Estimates, from a fitted model

Table. ML-estimated lattice constant a [Å].
La2GeCl2O3 (space group #87) 6.24
NaGaBi (space group P4/nmm) 4.57
ZrTiV (space group #229) 3.50
Rb0.97Mn1.1V0.9F6 (space group #227) 9.6
Mn2ZnGeTe4 (space group #121) 6.5
NdSb12W4 (space group Im-3) 9.8
Zr6As2Ru (space group #189) 7.4
Na6Ge4Ni2SO16 (space group #203) 11.1
Ga0.196In1.764Ni3.1S0.72Se1.18 (space group #166) 5.78
Ba0.99Sr0.01Dy2PdO5 (space group #127) 6.7
La2Ni2Sn (space group #127) 7.7
Al0.24Ga0.76SbO0.052 (space group #186) 5.10
Y2TiCrO7 (space group #227) 9.8
Hf0.9Sn0.1Mg0.92O (space group #216) 5.14
AlMo4Se8 (space group #160) 9.0
Mg11Ir4 (space group Fm-3m) 6.26
Tm0.1Sc0.242Y1.258Nd0.4O3 (space group #206) 11.7
NaHoSe2 (space group #166) 4.10
FeTePSe2 (space group #148) 6.9
Pb0.93Cd0.07Te (space group #225) 6.7
CuGeF6 (space group #148) 5.20
V1.9Ti0.1Si0.91C (space group #194) 3.02
Co0.21Fe0.79Ge (space group #198) 5.36
RbAg4S3 (space group #123) 4.65